triclinic BeGe2P2 (No. 1) was studied in ML-r2SCAN+SOC, where its conduction-band spin-splitting coefficient α equals 0.1371 eV Å. orthorhombic GdO3Rh (No. 63) was studied in ML-r2SCAN+SOC, where its conduction-band spin-splitting coefficient α equals 0.0000 eV Å. rhombohedral Be2O6PdPt (No. 148) was studied in ML-r2SCAN+SOC, where its conduction-band spin-splitting coefficient α equals 0.0000 eV Å. Within ML-r2SCAN+SOC, triclinic ordered MoI1.5Br1.5N (No. 1) is found to have a conduction-band spin-splitting coefficient α of 0.2193 eV Å. Within ML-r2SCAN+SOC, orthorhombic BeCd3O4 (No. 47) is found to have a conduction-band spin-splitting coefficient α of 0.0000 eV Å. monoclinic CrCs2S4Tl (No. 10) was studied in ML-r2SCAN+SOC, where its conduction-band spin-splitting coefficient α equals 0.0000 eV Å. Within ML-r2SCAN+SOC, orthorhombic AsAuK2 (No. 63) is found to have a conduction-band spin-splitting coefficient α of 0.0000 eV Å. Within ML-r2SCAN+SOC, monoclinic K2Nb4O13Zn2 (No. 12) is found to have a conduction-band spin-splitting coefficient α of 0.0000 eV Å.